Estimates, from a fitted model

# ML-estimated fundamental band gap [electron-volts]; ML-estimated modulus of rigidity [gigapascals]; ML-estimated melting point [kelvins]
Ti$_{0.94}$Sn$_{0.06}$Cl$_2$ is 1.9 15 973
K$_{0.95}$Cs$_{0.05}$I$_3$ is 1.7 3.9 532
Cs$_4$Ti$_2$Ag$_4$Ir$_2$S$_{11}$ is 1.4 15 1178
Cd3S2Br2 [I213] is 2.7 13 985
Cu$_{1.92}$S$_{0.009}$O$_{0.9}$N$_{0.171}$ is 2.3 16 1261
Sr3Sn0.3Bi2.7Se8 is 0.8 21 1244
Ba$_{0.25}$Hg$_{0.75}$S is 1.9 18 1103
Na2CaSiS4 is 4.2 18 1312
Cs$_2$NiSnSe$_4$ is 1.1 9 1018
Sc$_{0.62}$Mg$_{0.38}$O$_2$ is 5.1 79 1850
CaAg$_{0.1}$Cu$_{0.9}$P is 1.5 51 1447
Zn$_{0.85}$Mg$_{0.15}$S is 3.8 30 1733
CdS0.6Se0.4O5 is 4.5 18 788
Li11La12Pr3O28 is 5.1 59 1878
Cs3Sb0.88Bi1.12Cl9 [P321] is 2.8 7.4 874
NbCuNO is 1.4 71 1590